crystal & space group & system & method & result \\
\hline
Ru2VPb & Cmcm & (010) surface & an ML model of the study of adsorption in HSE06 (starting from r2SCAN's structures) & E$_{ads}$(F) from HSE06 0.53 eV \\
IrTl & P6$_3$/mmc & (10$\bar{1}$0) slab & ML-RPBE & ΔE_Cl (RPBE) -0.56 eV \\
MgAg$_2$In & Fm$\bar{3}$m & (110) slab & an ML model of the study of adsorption in HSE06 (starting from r2SCAN's structures) & CH$_3$ adsorption energy (HSE06) 1.07 eV \\
TiC & Fm$\bar{3}$m & (100) slab & ML-RPBE & ΔE_H (RPBE) -0.40 eV \\
Zr2CoP & Amm2 & (051) surface & ML-RPBE & RPBE E$_{ad}$(OH) -1.83 eV \\
Ni$_4$Pb$_3$Al & Pmmn & (001) slab & ML-RPBE & ΔE_H (RPBE) -0.27 eV \\
Zr$_3$Pd$_{12}$Bi & P4/mmm & (001) slab & ML-RPBE & ΔE_H (RPBE) -0.32 eV \\
Nb$_4$Ge$_3$ & I4/mcm & (110) slab & ML-RPBE & ΔE_N (RPBE) -1.32 eV \\
V$_4$CN$_2$ & I4/mmm & (100) slab & an ML model of the study of adsorption in HSE06 (starting from r2SCAN's structures) & CO adsorption energy (HSE06) -2.27 eV \\
ScMn$_2$O$_5$ & C2/c & (10$\bar{1}$) slab & ML-r2SCAN & r²SCAN ΔE$_{ads}$(F) -0.09 eV \\
Sc$_{10}$Sn$_7$ & P$\bar{3}$1m & (10$\bar{1}$1) slab & an ML model of the study of adsorption in HSE06 (starting from r2SCAN's structures) & E$_{ads}$(H) from HSE06 -1.04 eV \\
Mg$_2$Ta$_3$SnTe$_2$Se$_5$ & I$\bar{4}$m2 & (103) slab & an ML model of the study of adsorption in HSE06+D4 (starting from r2SCAN+rVV10's structures) & energy of adsorption of CO from the D4-corrected HSE06 hybrid functional -1.66 eV \\
VAlNi$_2$ & Cmcm & (011) slab & ML-RPBE & ΔE_H (RPBE) -0.57 eV \\
Al$_2$TlTe$_7$ & P4 & (100) slab & ML-RPBE & RPBE E$_{ad}$(OH) 0.57 eV \\
Rh$_2$FeGe & I4/mmm & (100) slab & ML-BEEF-vdW, on RPBE's structures & BEEF-vdW sulfur adsorption energy E$_{ads}$ -1.68 eV \\
ordered NiGa$_{0.5}$Al$_{0.5}$ & R32 & (12$\bar{3}$2) slab & ML-RPBE & ΔE_O (RPBE) -0.28 eV \\